Estimates from a network trained on simulations (not simulated directly)

[ML-r²SCAN with HSE06's shift] amorphous Al86C14 oxide (remark: a learned potential made the glass; this method failed a lab check): estimated optical band gap (Tauc) = 5.69 eV
[ML-r²SCAN with HSE06's shift] La₀.₄Zr₀.₃Mg₀.₁₉Al₀.₁₁O₁.₃₈N₀.₁₂ glass (remark: a learned potential made the glass; this method failed a lab check): estimated optical band gap (Tauc) = 4.17 eV
[ML-r²SCAN with HSE06's shift] ZrO₂-SiO₂ glass (46 mol% SiO₂, balance ZrO₂) (remark: a learned potential made the glass; this method failed a lab check): estimated optical band gap (Tauc) = 5.49 eV
[ML-r²SCAN with HSE06's shift] SiO₂-Nb₂O₅-La₂O₃-HfO₂ glass (molar ratio 66.7:15.7:10.1:7.5) (remark: a learned potential made the glass; this method failed a lab check): estimated optical band gap (Tauc) = 4.73 eV
[ML-r²SCAN with HSE06's shift] ZrO₂-SiO₂-In₂O₃ glass (molar ratio 68.5:22.8:8.7) (remark: a learned potential made the glass; this method failed a lab check): estimated optical band gap (Tauc) = 5.02 eV
[ML-r²SCAN with HSE06's shift] amorphous Zr53Y47 oxide (remark: a learned potential made the glass; this method failed a lab check): estimated optical band gap (Tauc) = 5.22 eV
[ML-r²SCAN with HSE06's shift] BaO-TiO₂ glass (molar ratio 95:5) (remark: a learned potential made the glass; this method failed a lab check): estimated optical band gap (Tauc) = 3.52 eV
[ML-r²SCAN with HSE06's shift] Se₄₆Ge₄₁Te₁₃ glass (remark: a learned potential made the glass; this method failed a lab check): estimated optical band gap (Tauc) = 0.93 eV